Estimates, from a fitted model

Moreover, Sc2Se2.7O0.3 has an ML-estimated band gap of 1.47 eV. Moreover, Ga1.87Fe0.13O3 has an ML-estimated band gap of 4.13 eV. Moreover, Br1 Dy2 In1 Se4 has an ML-estimated band gap of 1.66 eV. Moreover, In0.8Tl0.53Sn0.47Se2 has an ML-estimated band gap of 1.30 eV.